Output of a DFT surrogate for known or invented materials.

With an ML model of the study of adsorption in HSE06+D4 (starting from r2SCAN's structures), we obtain for a (110) slab of triiron silicide (space group Fm-3m, cubic) a HSE06-D4 Ead of O of -0.89 eV.
Calculations on Ti2AlC(0001) on a TlBiS2(10-14) substrate, lattice match 2 with ML-r2SCAN+rVV10 with HSE06 band edges (remark: this method failed a lab check) yield a Schottky barrier Φn of -0.19 eV.